Formula; Space group; Functional; Bulk modulus [GPa]
orthorhombic Sn2Y2Zr; Immm, #71; ML-DFT (r2SCAN); 75